Approximate values from a learned model:

According to an ML model of a dielectric-dependent hybrid + SOC, the β-Al1.25In0.25Ga0.5O3–β-(AlxGa1−x)2O3 (x = 0.375) heterointerface grown on β-Al0.75Ga1.25O3(−201) (remark: this method failed a lab check) has a conduction band lineup (second layer measured from the first layer) of -0.16 eV.